Estimated by a model fitted to DFT

When La substituting for Al paired with an extra, interstitial N atom in wurtzite AlN is calculated with ML-estimated HSE06 (remark: shallow levels aren't counted), the depth of the 0/-1 level below the CBM is 2.92 eV. We ran surrogate HSE06 on the first-neighbour pair formed by Zn on the Si sublattice and a vacancy on the Si sublattice in sinoite (Si2N2O) (remark: shallow levels aren't counted) and found that its -2/-4 transition level relative to the CBM (downward) is 2.97 eV. When the first-neighbour pair formed by substitutional K on the Zn site and the Mn_i defect in crystalline InGaZnO4, with Ga and Zn ordered in rows is calculated with ML-HSE06 (remark: shallow levels aren't counted), the transition level below conduction band (+1/0) is 0.38 eV. When a complex of Ga substituting for Ce and an Y_Ce substitution in ceria (CeO2) (space group Fm-3m) is calculated with ML-predicted HSE06 (remark: shallow levels aren't counted), the transition level below conduction band (0/-2) is 2.47 eV.